Machine-learning estimates, not calculations

ML-estimated r2SCAN+rVV10 gives I4/mmm Pt2Si(101) on P63/mmc AuSn(10-10) a separation work of 1.74 J/m^2.
ML-estimated r2SCAN+rVV10 predicts that Bi$_2$GeO$_5$(100) (Cmc2$_1$) covered by cobalt aluminide (110) (Pm-3m) (remark: this method failed a lab check: work of separation) has a separation work of 1.98 J/m^2.